Estimates, from a fitted model

For each compound: ML-estimated highest phonon frequency [meV]; ML-estimated volume per atom [Å^3]; ML-estimated formation enthalpy [eV/atom]
SrIr0.15Rh0.85Cl3 42.0, 24.2, -1.8
As2Se0.99S2.01 44.4, 24.3, -0.18
K2PbCl6 (potassium hexachloroplumbate(IV)) 36.3, 28.7, -1.5
Be1 Cl14 K4 Pb2 53.9, 28.7, -1.6
As2SbGa3 32.3, 24.5, -0.34
F9 La1 Pt2 Se1 78.6, 15.86, -2.3
Cl8 Co1 Cs6 26.5, 35.9, -2.0
Ba2 C2 Ge4 Na2 O15 163, 13.54, -2.2
CsIF6 (cesium hexafluoroiodate(V)) (R-3, No. 148) 69.6, 18.49, -1.9
Ca2 O5 Tl2 (Pnma, No. 62) 71.7, 14.13, -1.9
Rb2As3 34.7, 35.1, -0.47
Ba3 Se7 V2 40.3, 27.7, -1.5
Ag1 C6 Co1 Cs2 N6 255, 19.13, -0.04
C3Ir4 97.7, 11.48, 0.17
Cs2 Na3 O10 P3 142, 15.46, -2.6
Ba1 O3 P1 (P-1, No. 2) 132, 16.48, -3.1
Pd(TeO4)2 101, 12.08, -0.8
Fe0.7Ni0.3Se 33.7, 17.69, -0.39
Ca1 Cl4 Ni1 43.2, 23.5, -1.8
Sr2Zn0.28Cd0.72TeO6 95.4, 13.33, -2.3
Br2 H3 In1 O8 237, 12.94, -0.56
Br4 N6 O2 190, 21.9, 0.18
Li4 O4 Sn1 (Cmcm, No. 63) 87.1, 10.35, -2.2
Pd(HO)2 331, 9.07, -0.8